BaAs2 (barium arsenide) in P21/m, no. 11 | ML-r²SCAN+rVV10 | permittivity at 633 nm (ε2): 6.7
YHfFe4PbAu in F-43m, no. 216 | ML-DFT (r2SCAN) | Curie Weiss temperature: 945 K